Properties predicted by machine learning for possibly hypothetical materials (not simulated directly)

We ran ML-r²SCAN on Rh6SrGe3Si (space group P-6m2) and found that its elastic tensor component C13 is 142 GPa.
We ran ML-r²SCAN+U on W2HfSr3O9 (space group C2) and found that its elastic tensor component C13 is 118 GPa.
We ran ML-r²SCAN on Ni2Sc5Sb (space group I4/mcm) and found that its elastic tensor component C13 is 69 GPa.
We ran ML-r²SCAN on InCuCaF7 (space group C2/c) and found that its elastic tensor component C13 is 50 GPa.
When Mo2NiHf (space group Pmm2) is calculated with ML-r²SCAN, the elastic tensor component C13 is 144 GPa.
We ran ML-r²SCAN on Ir2La3Si3 (space group Cmcm) and found that its elastic tensor component C13 is 68 GPa.
We ran ML-r²SCAN on MoRh2O6 (space group P42/mnm) and found that its elastic tensor component C13 is 184 GPa.
We ran ML-r²SCAN on Ag4Mg2CeSr (space group P6/mmm) and found that its elastic tensor component C13 is 30 GPa.